Surrogate-model predictions for known or invented materials (not calculations).

With ML-r²SCAN+rVV10, we obtain for rhombohedral Ga3PO7(11-20)/cubic K2O(111) an interface dipole of 3.33 eV.

With ML-r²SCAN+rVV10, we obtain for cubic Pt(111)/tetragonal BaTiO3(210) an interface dipole of 1.79 eV.

With ML-r²SCAN+rVV10, we obtain for trigonal ZrS2(0001)/cubic SnTe(111) an interface dipole of 1.27 eV.

Calculations on tetragonal CaGeN2(001)/hexagonal BeO(11-20) with ML-r²SCAN+rVV10 yield an interface dipole of -0.92 eV.

Calculations on R-3m TlBiS2(0001) on R-3 CaPtF6(01-12) with ML-r²SCAN+rVV10 yield an interface dipole of -1.02 eV.

With ML-r²SCAN+rVV10, we obtain for Cmce CoGe2(111) on P42/mnm MnF2(110) an interface dipole of -0.45 eV.

With ML-r²SCAN+rVV10, we obtain for orthorhombic Ni3B(010)/trigonal SnS2(0001) an interface dipole of -0.89 eV.

Calculations on orthorhombic Ag2GeO3(001)/cubic AlAs(110) with ML-r²SCAN+rVV10 yield an interface dipole of 0.38 eV.